compound; symmetry; functional; result
Ca₅PtAu₄; Pnma, #62; ML-r2SCAN meta-GGA; resistivity times mean free path along best axis 13.1 ×10⁻¹⁶ Ω m²
Pr₂₄Mg₇Pt; P4/mmm, #123; ML-r2SCAN meta-GGA; daylight through a 10 nm film 24.0 %
BaCaLaYRu; Cmce, #64; ML-r2SCAN meta-GGA; resistivity times mean free path along best axis 28.6 ×10⁻¹⁶ Ω m²
BaYZn12Si7N19; P63mc; ML-r2SCAN meta-GGA; strongest infrared line 735 cm-1